Compound  Theory  Interface dipole potential [eV]
fcc Ni(111) on a rhombohedral GaBO₃(101̄1) substrate  ML-r2SCAN+rVV10  -0.07
Pnma SrH2(001) on F-43m ZnSe(110)  ML-r2SCAN+rVV10  -2.37
hexagonal BN(0001) on an orthorhombic SrSnO₃(010) substrate  ML-r2SCAN+rVV10  -0.40
hexagonal perovskite Ba₅Ta₄O₁₅(0001) on an antifluorite Na₂O(111) substrate  ML-r2SCAN+rVV10  0.01
orthorhombic PtGe(011) on a cubic SrS(100) substrate  ML-r2SCAN+rVV10  1.85
Fm-3m Li2S(111) on P-421m BaSe3(100)  ML-r2SCAN+rVV10  -0.65
P21/m PbTi3O7(100) on I-42m Cu2HgSiTe4(001)  ML-r2SCAN+rVV10  -0.55
M-LiTa₃O₈(110) on a tetragonal PbTiO₃(100) substrate  ML-r2SCAN+rVV10  1.47
cubic CoSi₂(111) on a rhombohedral AlF₃(011̄2) substrate  ML-r2SCAN+rVV10  -0.54
cubic Ir(110) on a cubic InP(110) substrate  ML-r2SCAN+rVV10  0.55
tetragonal PdS(100) on an orthorhombic LaGaO₃(110) substrate  ML-r2SCAN+rVV10  1.05
Fm-3m CaS(100) on P21/c La2Si2O7(011)  ML-r2SCAN+rVV10  1.90